Machine-learning estimates, not calculations

Q: What does ML-r²SCAN+rVV10 give for a film of hexagonal SrPd5(0001) on B2 NdCd(110)?
A: The work of separation per unit area is 3.6 J/m².

Q: What does ML-r²SCAN+rVV10 give for Pnma NiGe(001) on I41/amd Sn(110)?
A: The work of separation per unit area is 1.67 J/m².